Machine-learning estimates, not calculations

CdZnTe2(100) [zincblende (110)] grown on KBr(110) was studied in ML-estimated r2SCAN+rVV10, where its ideal work of separation (W_sep) equals 0.5 J/m^2.
Within ML-estimated r2SCAN+rVV10, ZrW2(100) grown on Sc2C(0001) is found to have an ideal work of separation (W_sep) of 3 J/m^2.